These calculated values have been blurred a little, so none is exact.

Density functional theory with approximate r2SCAN+rVV10 with HSE06 band edges puts the barrier height ΦBp for tetragonal MgSiAs2(110) with a hexagonal La(0001) overlayer (remark: this method failed a lab check: a barrier's change between two metals on one substrate) at 1.61 eV.
What does approximate HSE06 give for the metastable (-/2-) charge transition level below the CBM of Y on Al's site next to a vacancy of Al in α-Al2O3 (R-3c) (remark: Y_Al–v_Al can rearrange into a lower defect)? about 6.52 eV.
Turning to a N(Se)-V(Se) pair in ZnSe, the approximate HSE06 metastable (0/-) charge transition level below the CBM amounts to 1.2 eV.
The approximate r2SCAN+rVV10 result for the work of separation W_sep of P-6m2 TaN(10-10) on R-3m NaHF2(01-12) (remark: this method failed a lab check: work of separation) is about 1.5 J m⁻².
The approximate HSE06 data give the ΔE for impurity transfer (bulk Si → bulk Si0.5Ge0.5) for substitutional S on Ge or Si sites at the Si0.5Ge0.5/Si(110) interface (1.19×10¹⁴ atoms/cm²) (remark: the alloy is an ordered stand-in) as about -0.25 eV.
For the Zr impurity in Au at T = 450 K, the approximate r2SCAN GB segregation energy at the energetically preferred site is about -0.36 eV.
Within the approximate r2SCAN+rVV10 with HSE06 band edges approximation, the conduction band discontinuity ΔEc (positive if higher in the top layer) for HfSeS on ZrS2 takes the value 0.01 eV.
Approximate HSE06 | Be on Al's site next to interstitial H in zinc-blende AlAs (F-43m) (remark: Be_Al–H_i(-2) is lower with its parts further apart) | complex binding energy for (Be(Al)–H(i))′′ formed from Be(Al)′ + H(i)′ (energy released on pairing) | about -0.8 eV
The approximate r2SCAN+rVV10 with HSE06 band edges data give the valence band discontinuity ΔEv (positive if higher in the bottom layer) for BiTeBr on WSe2 (remark: unreliable, as it has next to no gap; this method failed a lab check: barrier for holes) as about 1.16 eV.
